Estimates, from a fitted model

Columns: ML-estimated E_g [eV]; ML-estimated characteristic Debye temperature [K]; ML-estimated formation enthalpy [eV/atom]; ML-estimated volume per atom [Å³ per atom]
Ca₂NiW₀.₉₉Ta₀.₀₁O₆ is 2.9, 479, -2.6, 11.4
ZrVHO5 is 3.1, 441, -2.7, 12.2
HfS₁.₈₂Te₀.₁₈ is 1.1, 226, -1.7, 24
Cd₀.₄Zn₀.₆O is 2.7, 340, -1.6, 13.2
Cu₂.₀₆Zn₁.₀₂Ge₀.₅₇Sn₀.₄₁Se₃.₂S₀.₈ is 1.4, 263, -0.48, 22
CuFe₀.₉₃Mn₀.₀₇O₂ is 1.3, 419, -1.3, 11.3
AsP₃Si₂Zn₂ is 2.0, 426, -0.39, 19.6
Be₀.₉₂Cu₀.₀₈O is 4.2, 982, -2.9, 7.8
HfTe0.53Se1.47 is 0.66, 185, -1.3, 26
Sn₀.₉₅V₀.₀₅S₂ (P-3m1) is 1.9, 227, -0.53, 23
Rb₂SnCl₅.₆Br₀.₄ (Fm-3m) is 4.0, 154, -1.7, 29
Sr2SnTe2O2 is 1.3, 210, -2.0, 25
Cs₀.₅Li₀.₅AuI₃ is 1.0, 104, -0.66, 38
NaCdP is 1.1, 287, -0.45, 22
Cd₀.₁₅Hg₀.₈₅Te is 0.14, 139, -0.21, 34
Cl₈Pb₄PdS is 2.0, 154, -1.0, 26
Cs2Sr3Bi4Se10 is 1.1, 178, -1.1, 32
Si₀.₉₈Co₀.₀₂ is 1.0, 599, -0.03, 19.7
Rb5AgGe2S7 is 2.8, 175, -1.1, 30
NaH2(BrO3)3 is 5.4, 272, -0.42, 13.7
AgRhS₂ is 1.1, 227, -0.40, 18.3
PrCd₀.₁Zn₀.₉AsO is 1.8, 314, -1.9, 18.7
Bi₄Hg₃Mo₃Se₁₅ is 0.9, 164, -0.40, 25
TiNaSe2 is 0.8, 277, -1.4, 21